Calculated results with some random noise added

m-hafnium dioxide, Ca-on-Hf substitution complexed with a Zr-on-Hf substitution by approximate HSE06 (remark: the host may rearrange around Ca_Hf–Zr_Hf(0); the host may rearrange around Ca_Hf(0)) => binding energy of the complex (neutral defects, energy released on pairing) 0.11 eV
theta-aluminium oxide (C2/m), F-on-O substitution complexed with a Ga-on-Al substitution by approximate HSE06 => binding energy of the complex (F_O⁺ + Ga_Al⁰ -> (F_O–Ga_Al)⁺, energy released on pairing) -0.23 eV